{"formula": "tetragonal Sn4Pd3Sr2Ge", "sg": "P-4m2, tetragonal", "xc": "ML-r2SCAN", "imaginary dielectric function ε_2 (interband only) at 1 eV": 34.8}
{"formula": "triclinic Y2BaTeSe5", "sg": "P1, triclinic", "case": "at 300 K", "xc": "ML-r2SCAN+rVV10", "median speed of heat-carrying phonons [km s⁻¹]": 1.79}
{"formula": "orthorhombic Cu3Cs2SiF12", "sg": "Pmc2_1, orthorhombic", "xc": "ML-r2SCAN shifted to the HSE06 gap", "birefringence at 589 nm": 0.038}
{"formula": "alpha-CsB5O8", "xc": "ML-r2SCAN shifted to the HSE06 gap + SOC", "birefringence in the long-wavelength limit": 0.041}